Neural-network predictions for materials that may not exist:

* LiSbSiO₅ (C2/c, no. 15): ML-DFT-r2SCAN shear modulus 69 GPa